InSc3O6 (Cm)
functional: ML-r²SCAN
static dielectric constant κ: 18.7

Ni27ZnSi26 (Pm-3m), (111) surface
functional: ML-r²SCAN
surface energy: 0.66 J/m^2

Sr4P2O(101) (I4/mmm)/GaS(0001) (P63/mmc)
functional: ML-r2SCAN+rVV10 with HSE06 band edges
band offset VBM(Sr4P2O) − VBM(GaS): 1.68 eV

amorphous Ga–Si–Te–Se (15 at.% Ga, 6 at.% Si, 11 at.% Te and 68 at.% Se)
functional: ML-r2SCAN+D3
remark: a learned potential made the glass
energy of formation: -0.23 eV per atom

OsP2(101) (Pnnm) contacted by Pt2Si(101) (I4/mmm)
functional: ML-r2SCAN+rVV10 with HSE06 band edges
remark: this method failed a lab check
φ_Bn: 0.76 eV

interface between Mo3Pd and amorphous SiO2
functional: ML-r²SCAN
remark: a learned potential made the glass; this method failed a lab check
effective work function: 4.21 eV

Yb3Si5 on a BP(001) substrate
functional: ML-r2SCAN with HSE06 band edges
remark: this method failed a lab check
φ_Bn: 0.87 eV

YCu2 on a Ga2AsSb(110) substrate
functional: ML-r²SCAN
interface energy per unit area: -0.70 J/m^2

SnSc2Se (P4/nmm)
functional: ML-r²SCAN
plasma energy ħω_p: 2.46 eV

ordered Ba4Al4.5In1.5Pd3Au (R3m)
functional: ML-r²SCAN
ΔH_f: -0.65 eV per atom

AuSi29N40 (Pm)
functional: ML-r²SCAN
ΔH_f: -1.13 eV per atom

Sc9V3BiPRuO23 (R-3)
functional: ML-r2SCAN+U
G: 74 GPa